Surrogate-model predictions

When Y(0001)/Pd2Si(11−21) (Fe2P type) is calculated with ML-estimated r2SCAN+rVV10 (remark: this method has passed no lab check, and failed one on pairs that react), the interface separation energy is 3.29 J/m2. When Mo2B(211) [I4/mcm] on a TiSi2(010) [Fddd] substrate is calculated with ML-estimated r2SCAN+rVV10, the work of separation per unit area is 4.09 J/m2. We ran ML-estimated r2SCAN+rVV10 on MgCu2(100) [Fd-3m] on a W(110) [Im-3m] substrate and found that its work of separation per unit area is 3.61 J/m2. When MoP(10-10) [P-6m2] on a NaYS2(0001) [R-3m] substrate is calculated with ML-estimated r2SCAN+rVV10 (remark: this method failed a lab check: work of separation), the work of separation per unit area is 0.39 J/m2. When TaN(11-20) [P-6m2] on an Al(110) [Fm-3m] substrate is calculated with ML-estimated r2SCAN+rVV10, the work of separation per unit area is 3.48 J/m2. We ran ML-estimated r2SCAN+rVV10 on InP(110) [F-43m] on a PbTe(110) [Fm-3m] substrate and found that its work of separation per unit area is 0.45 J/m2. We ran ML-estimated r2SCAN+rVV10 on I-42d CuInS2(110) on F-43m AlAs(110) and found that its work of separation per unit area is 1.63 J/m2. We ran ML-estimated r2SCAN+rVV10 on In(001) [I4/mmm] on a GaN(110) [F-43m] substrate (remark: this method failed a lab check: work of separation) and found that its work of separation per unit area is 1.35 J/m2. When P-4m2 AlInAs2(112) [zincblende (110)] on I-42d AgGaS2(101) is calculated with ML-estimated r2SCAN+rVV10, the work of separation per unit area is 0.93 J/m2. When Ti3Se4(10-10) [P63/m] on a ZrIr3(111) [Pm-3m] substrate is calculated with ML-estimated r2SCAN+rVV10, the work of separation per unit area is 2.35 J/m2. When CuZn(110)/TaN-ended Ta2N(10−11) (ε-Fe2N type) is calculated with ML-estimated r2SCAN+rVV10 (remark: this method has passed no lab check, and failed one on pairs that react), the interface separation energy is 2.5 J/m2. When AgCuS(100) [Cmcm] on a Rb2Se3(110) [Cmc21] substrate is calculated with ML-estimated r2SCAN+rVV10, the work of separation per unit area is 0.57 J/m2. When Bi(01-12) [R-3m] on a BaTe2(100) [I4/mcm] substrate is calculated with ML-estimated r2SCAN+rVV10 (remark: this method failed a lab check: work of separation), the work of separation per unit area is 0.48 J/m2. When P63/mmc Cd(10-10) on I4/m Zr5Te4(110) is calculated with ML-estimated r2SCAN+rVV10, the work of separation per unit area is 0.94 J/m2. We ran ML-estimated r2SCAN+rVV10 on Pd(111) on Sr-ended SrSnO3(010) (orthorhombic perovskite structure) (remark: this method failed a lab check: a work of adhesion's change between two substrates) and found that its interface separation energy is 1.03 J/m2. When Re(10-10) [P63/mmc] on a Sr2Si(100) [Pnma] substrate is calculated with ML-estimated r2SCAN+rVV10 (remark: this method failed a lab check: work of separation), the work of separation per unit area is 2.03 J/m2.